Machine-learning estimates, not calculations

{"formula": "4H-SiC", "case": "Te on Si's site next to interstitial Na", "xc": "estimated HSE06", "association energy for Te_Si(0) + Na_i(+1) + e⁻ → Te_Si–Na_i(0) [eV]": 0.54}
{"formula": "2H-AlN", "case": "nearest-neighbor pair of substitutional silicon on the aluminum sublattice and manganese substituting for aluminum", "xc": "estimated HSE06", "stabilization energy of the pair in Mn_Al(+2) + Si_Al(+1) → Mn_Al–Si_Al(+3) [eV]": -1.09}
{"formula": "β-Si3N4", "case": "first-neighbour pair formed by an extra O atom between lattice sites and the Al-on-Si substitution", "xc": "ML-HSE06", "binding energy at E_F = the conduction band's bottom [eV]": -0.82}
{"formula": "monoclinic ZrO2", "case": "Sn substituting for Zr paired with a Cu atom at an interstitial site", "xc": "ML-HSE06", "defect-pair binding energy for Sn_Zr(-2) + Cu_i(+1) → Sn_Zr–Cu_i(-1) [eV]": 0.81}
{"formula": "β-Ga2O3", "case": "Mo_Ga-Zr_Ga pair", "xc": "estimated HSE06", "complex binding energy for total charge +3 [eV]": -0.67}
{"formula": "quartz (SiO2)", "sg": "P3221", "case": "Sc-on-Si substitution with one Zr atom in place of a host Si atom as its nearest neighbour", "xc": "ML-estimated HSE06", "binding energy for E_F pinned at mid-gap [eV]": -0.18}
{"formula": "bixbyite In2O3", "sg": "Ia-3", "case": "Al_In-B_In complex", "xc": "surrogate HSE06", "reaction energy gain for Al_In(+1) + B_In(+1) → Al_In–B_In(+2) [eV]": 0.27}
{"formula": "θ-Al2O3", "case": "Zn occupying one Al site as a nearest neighbour of an interstitial Fe atom", "xc": "surrogate HSE06", "binding energy, neutral complex from neutral partners [eV]": 4.35}
{"formula": "diamond", "case": "O on C's site next to Zn on C's site", "xc": "ML-estimated HSE06", "complex binding energy for total charge 0 [eV]": 5.37}
{"formula": "wurtzite GaN", "case": "Al on the Ga site next to a Co interstitial", "xc": "ML-estimated HSE06", "neutral-state association energy [eV]": 0}
{"formula": "diamond cubic Si", "case": "extra Cu atom between lattice sites adjacent to the Ag_Si substitutional defect", "xc": "ML-estimated HSE06", "binding energy at E_F = the valence band's top [eV]": 0.45}
{"formula": "hexagonal La2O3", "sg": "P-3m1", "case": "carbon substituting for oxygen next to hafnium in place of one lanthanum atom", "xc": "surrogate HSE06", "neutral-state association energy [eV]": 2.58}
{"formula": "monoclinic HfO2", "case": "interstitial Co next to interstitial Li", "xc": "ML-HSE06", "energy lowering upon pairing, Co_i(-1) + Li_i(+1) → Co_i–Li_i(0) [eV]": 0.56}
{"formula": "sphalerite-type CdTe", "case": "Ag on Cd's site next to interstitial Cr", "xc": "ML-estimated HSE06", "binding energy (positive if they attract) (Ag_Cd(-1) + Cr_i(+2) → Ag_Cd–Cr_i(+1)) [eV]": 0.79}
{"formula": "wurtzite BeO", "case": "boron atom occupying a beryllium site next to substitutional silicon on the beryllium sublattice", "xc": "ML-HSE06", "binding energy (attraction positive) for B_Be(-3) + Si_Be(0) → B_Be–Si_Be(-3) [eV]": 2.07}
{"formula": "zinc-blende InP", "case": "nearest-neighbor pair of an extra, interstitial Li atom and Ge on the In site", "xc": "surrogate HSE06", "binding energy (positive if they attract) (Fermi level at mid-gap) [eV]": -0.36}